Learned estimates of DFT results for materials that may not exist:

formula; symmetry; case; theory; remark; result
Be5Au/Si(110) contact, with La segregation; -; -; ML-r2SCAN with HSE06 band edges; this method failed a lab check; φ_Bn 0.42 eV
rhombohedral K3 O3 Se1 V1; No. 161; -; ML-DFT-r2SCAN; -; shear modulus G 11.8 GPa
cubic Fe1 Ru1 Si1 V1(100) surface; No. 216; -; ML-DFT-r2SCAN; -; work function 4.05 eV
Li2ZrSe3; C2/m; (001) surface; ML-DFT-r2SCAN; -; valence band maximum below the vacuum level 4.48 eV
tetragonal Pt3 Sc4 Ti1; No. 123; -; ML-DFT-r2SCAN; -; compression modulus 123 GPa
cubic V3Sn(100)/tetragonal InBi(001); -; -; ML-r2SCAN+rVV10; this method failed a lab check; work of separation per unit area 1.75 J/m2
hexagonal SrP(10-10)/tetragonal CdSnAs2(100); -; -; ML-r2SCAN+rVV10; this method failed a lab check; work of separation per unit area 1.24 J/m2
orthorhombic ScAlO3(100)/cubic SiC2N4(110); -; -; ML-r2SCAN+rVV10 with HSE06 band edges; -; valence-band offset (film minus the substrate) -0.72 eV